Calculated results with some random noise added

Formula; Space group; System; Method; Remark; Result
tetragonal SnO2 (stannic oxide); P42/mnm; Mn_i diffusion, rutile, +3 charge state, unpaired electrons: 4; approximate DFT-HSE06; -; migration barrier E_m in the [0 0 1] direction 0.42 eV
GaP (gallium(III) phosphide); -; arsenic–vacancy pair moving on the phosphorus sublattice, +1 charge state; approximate DFT-r2SCAN; -; migration barrier in all three dimensions 2.58 eV
Ni (nickel); -; zinc–vacancy pair moving on the nickel sublattice; approximate DFT-r2SCAN; -; migration barrier in all three dimensions 1.13 eV
monoclinic HfZrO4 (HZO); Pc; Ge_i diffusion, ordered ferroelectric, +4 charge state; approximate DFT-r2SCAN; -; migration barrier E_m in the [1 0 0] direction 2.14 eV
Pt (platinum); -; N_i diffusion; approximate DFT-r2SCAN; -; migration barrier in all three dimensions 1.52 eV
cubic TiC (titanium monocarbide); Fm-3m; O_i diffusion, rock-salt; approximate DFT-r2SCAN; -; migration barrier in all three dimensions 4.28 eV
cubic CoSi2 (cobalt disilicide); Fm-3m; F_i diffusion, fluorite-type; approximate DFT-r2SCAN; The final single points moved r2SCAN's barrier by -0.30 eV, so it depends on the k-points, or on which electronic state a run finds; migration barrier in all three dimensions 1.22 eV
Si (silicon); -; sulfur–vacancy pair moving on the silicon sublattice, +1 charge state, unpaired electrons: 1; approximate DFT-r2SCAN; The lowest form's or the saddle's largest moves, in the smaller cell and then in HSE06, add up to over 0.8 Å, so HSE06's value is less sure; migration barrier in all three dimensions 1.51 eV
MgO (magnesia); -; As_i diffusion, -1 charge state; approximate DFT-r2SCAN; -; migration barrier in all three dimensions 0.79 eV
AlN; P63mc; C migration by the interstitial mechanism, wurtzite, charge +2; approximate DFT-r2SCAN; -; (0 0 1) in-plane migration barrier 1.97 eV
hexagonal Co (cobalt); P63/mmc; copper–vacancy pair moving on the cobalt sublattice, hcp; approximate DFT-r2SCAN; -; migration barrier in all three dimensions 0.56 eV
Al2O3; R-3c; Ag migration by the interstitial mechanism, corundum, charge +2, unpaired electrons: 1; approximate DFT-r2SCAN; -; migration barrier in all three dimensions 2.4 eV
tetragonal ZrSiO4 (zirconium orthosilicate); I41/amd; F_i diffusion, zircon-type, -1 charge state; approximate DFT-HSE06; -; migration barrier E_m in the [0 0 1] direction 0.51 eV
hexagonal SiC (silicon carbide); P63mc; Ge_i diffusion, 4H, +2 charge state; approximate DFT-r2SCAN; -; (0 0 1) in-plane migration barrier 1.52 eV
cubic Y2O3 (yttrium(III) oxide); Ia-3; Be_i diffusion, bixbyite, +2 charge state; approximate DFT-HSE06; -; migration barrier in all three dimensions 2.14 eV
GaAs (gallium(III) arsenide); -; Mn_i diffusion, +2 charge state, unpaired electrons: 5; approximate DFT-r2SCAN; -; migration barrier in all three dimensions 0.96 eV
TiO2; P42/mnm; Pd migration by the interstitial mechanism, rutile, charge +2; approximate DFT-HSE06; -; migration barrier E_m in the [0 0 1] direction 0.49 eV
BAs; F-43m; In migration by the vacancy mechanism, zinc-blende, on B's site, paired with a vacancy of B, charge -3; approximate DFT-HSE06; The r2SCAN search in 216 sites also met a path whose top is at only about 3.4 eV; migration barrier in all three dimensions 4 eV
tetragonal GeO2 (germanium oxide); P42/mnm; Br_i diffusion, rutile, +1 charge state; approximate DFT-HSE06; -; migration barrier E_m in the [0 0 1] direction 0.55 eV
cubic In2O3 (indium sesquioxide); Ia-3; Zr_i diffusion, bixbyite, +4 charge state; approximate DFT-r2SCAN; "In r2SCAN a form with the displaced host atom further from the guest, or the host further rearranged, lies up to 0.8 eV below the lowest compact form; The lowest form's or the saddle's largest moves, in the smaller cell and then in HSE06, add up to over 0.8 Å, so HSE06's value is less sure"; migration barrier in all three dimensions 1.73 eV
AlAs (aluminum arsenide); -; indium–vacancy pair moving on the aluminum sublattice, -3 charge state; approximate DFT-HSE06; -; migration barrier in all three dimensions 2.25 eV
cubic Cu2O (dicopper oxide); Pn-3m; Ge_i diffusion, cuprite, +2 charge state; approximate DFT-r2SCAN; -; migration barrier in all three dimensions 0.21 eV
trigonal La2O3 (lanthanum(III) oxide); P-3m1; Ge_i diffusion, hexagonal, +4 charge state; approximate DFT-r2SCAN; The lowest form's or the saddle's largest moves, in the smaller cell and then in HSE06, add up to over 0.8 Å, so HSE06's value is less sure; (0 0 1) in-plane migration barrier 1.68 eV
cubic C (carbon); Fd-3m; oxygen–vacancy pair moving on the carbon sublattice, diamond-cubic, -1 charge state, unpaired electrons: 3; approximate DFT-HSE06; "The lowest form's or the saddle's largest moves, in the smaller cell and then in HSE06, add up to over 0.8 Å, so HSE06's value is less sure; If the spin changes on the way, to 1 unpaired electrons, the barrier in r2SCAN could be as low as 4.81 eV; If the spin changes on the way, to 1 unpaired electrons, the barrier in HSE06 could be as low as 5.16 eV"; migration barrier in all three dimensions 5.73 eV
monoclinic ZrO2 (zirconium oxide); P21/c; Hf_i diffusion, monoclinic, +4 charge state; approximate DFT-HSE06; -; migration barrier E_m in the [1 0 0] direction 1.61 eV
tetragonal SrTiO3 (strontium titanium oxide); I4/mcm; Cr_i diffusion, tetragonal, +2 charge state, unpaired electrons: 4; approximate DFT-r2SCAN; "The search reached its limit of time before it had tried every likely hop, so a lower path is likelier than usual; The lowest form's or the saddle's largest moves, in the smaller cell and then in HSE06, add up to over 0.8 Å, so HSE06's value is less sure"; migration barrier in all three dimensions 1.79 eV
CdTe (cadmium telluride); -; Fe_i diffusion, +1 charge state, unpaired electrons: 3; approximate DFT-r2SCAN; The search reached its limit of time before it had tried every likely hop, so a lower path is likelier than usual; migration barrier in all three dimensions 0.4 eV
cubic ZrN (zirconium mononitride); Fm-3m; vanadium–vacancy pair moving on the zirconium sublattice, rock-salt; approximate DFT-r2SCAN; The lowest form has the vacancy as far from the guest as the definition allows, so they may repel, and be kept together only by the definition; migration barrier in all three dimensions 4.34 eV
Nb (niobium metal); -; molybdenum–vacancy pair moving on the niobium sublattice; approximate DFT-r2SCAN; -; migration barrier in all three dimensions 0.98 eV
trigonal SiO2 (silicon dioxide); P3221; Zn_i diffusion, α-quartz, +2 charge state; approximate DFT-HSE06; -; migration barrier E_m in the [0 0 1] direction 0.09 eV
rhombohedral YOF (yttrium oxyfluoride); R-3m; silicon–vacancy pair moving on the yttrium sublattice, rhombohedral, -2 charge state; approximate DFT-HSE06; -; (0 0 1) in-plane migration barrier 2.93 eV
Si2N2O; Cmc21; Ar migration by the interstitial mechanism, orthorhombic, charge 0; approximate DFT-r2SCAN; -; migration barrier E_m in the [0 0 1] direction 1.58 eV